1. C14H10N2Se [C2/c]: ML-hybrid DFT (HSE06) electronic contribution to the dielectric constant 3.3
2. MoTe4O5F20 [P-1]: ML-DFT (r2SCAN) ion-clamped dielectric constant (r²SCAN) 2.3
3. ErZnAsO [P4/nmm]: ML-hybrid DFT (HSE06) electronic contribution to the dielectric constant 8
4. CaCdSe2 [R-3m]: ML-DFT (r2SCAN) ion-clamped dielectric constant (r²SCAN) 6.6
5. SrP2H4N2O6 [Pc]: ML-r2SCAN and r2SCAN+rVV10 electronic contribution to the dielectric constant 2.6
6. Fe2NiO4 [Cmce]: ML-PBEsol+U electronic contribution to the dielectric constant 7.2
7. SrMg2SnP6Pb2O24 [P-1]: ML-hybrid DFT (HSE06) electronic contribution to the dielectric constant 3.0
8. RaCo2(PO4)2 [R-3]: ML-r2SCAN+U and HSE06 electronic contribution to the dielectric constant 3.1